K<sub>4</sub>Mn<sub>3</sub>Tl<sub>2</sub>Mo<sub>2</sub>W<sub>4</sub>Br<sub>18</sub> (space group P-1, triclinic) by ML-r2SCAN+U+rVV10 => conduction-band effective mass 4 m_0
Al<sub>4</sub>SiO<sub>8</sub> (space group C2/m, monoclinic) by ML-r2SCAN => conduction-band effective mass 0.4 m_0